Output of a DFT surrogate for known or invented materials (not calculations).

Within ML-DFT (r2SCAN), V$_{2}$Fe (Pm$\bar{3}$n) is found to have a mean linear thermal expansion at 300 K of 7.6 ppm/K. A (112)-oriented surface of Cu$_{6}$RhGa (P4/mmm) was studied in ML-DFT (r2SCAN), where its work function equals 4.82 eV. Within ML-DFT (r2SCAN), a (102)-oriented surface of RuAl (Pmma) is found to have a surface energy of 2.56 J/m2. A H interstitial defect in WSe$_{2}$ (P6$_{3}$/mmc) was studied in ML-hybrid DFT (HSE06) (remark: further charges may be stable), where its transition level above valence band (+1/0) equals 1.18 eV. A Co interstitial in CoZrO$_{3}$ (Pnma) was studied in ML-hybrid DFT (HSE06) (remark: further charges may be stable), where its transition level above valence band (+1/0) equals 3.07 eV. A (112)-oriented surface of Ca$_{3}$Si$_{6}$AgIr$_{2}$Au$_{3}$ (I$\bar{4}$m2) was studied in ML-DFT (r2SCAN), where its surface energy equals 0.99 J/m2. Within ML-DFT (r2SCAN), a (100)-oriented surface of La$_{2}$MgDy$_{2}$O$_{7}$ (P$\bar{1}$) is found to have a surface energy of 1.10 J/m2. Within ML-r2SCAN on a learned potential's paths, V$_\text{C}$ migration in Al$_{2}$C (P$\bar{3}$m1) (path: the easiest) is found to have a migration barrier of 2.59 eV. Within ML-r2SCAN+rVV10, M′-fergusonite-structured YTaO$_{4}$($\bar{1}$11) covered by Ru(0001) (remark: this method failed a lab check) is found to have a work of separation of 1.34 J/m². Within ML-r2SCAN+rVV10, amorphous In55Zn24Ga21 oxide (remark: a learned potential made the glass) is found to have a formation energy of -1.77 eV/atom. LaGa$_{3}$O$_{6}$ (P2$_{1}$/c) was studied in ML-hybrid DFT (HSE06), where its electronic permittivity equals 3.68. the ThLaTe$_{6}$ homobilayer was studied in ML-r2SCAN+rVV10 (remark: this method failed a lab check), where its work of separation equals 0.364 J/m². Within ML-r2SCAN+rVV10, KPrSnTeSe2 (P3m1) (at 300 K) is found to have an isotopically pure lattice thermal conductivity of 1.43 W/(m K). Na$_{3}$Mg$_{4}$CdOF$_{11}$ (Pm) was studied in ML-r2SCAN+rVV10, where its bulk modulus equals 93 GPa. erbium dihydride/silicon(100) was studied in ML-r2SCAN with HSE06 band edges (remark: this method failed a lab check; 4f levels left out), where its electron barrier equals 0.07 eV. Within ML-r2SCAN+U+rVV10, RbCoIrCl$_{6}$ (C2) is found to have an electron effective mass of 26.8 m_e.